# Neural-network predictions for known or invented materials (not calculations)

With ML-r²SCAN, we obtain for La4Sm2Sn3P2 in I4/mmm (remark: probably metallic, and in good metals electrons carry most of the heat) a lower limit of lattice thermal conductivity of 0.488 W m-1 K-1.
With ML-r²SCAN, we obtain for Mg6Mn14Zn3As12Rh7 in C2/m, #12 an optical absorption per unit volume of a small spherical particle in water between 700 and 1350 nm of 4.94 μm²/μm³.
Calculations on Zn12IrGe5O24 in P1, #1 with ML-r2SCANh yield a predicted minimum direct band gap of 1.63 eV.
With ML-r2SCAN shifted to the HSE06 gap, we obtain for La3GdMgV4Zn3O20 in Pm, #6 a photovoltaic efficiency limit of a 0.5 μm film from direct optical transitions of 0.0 %.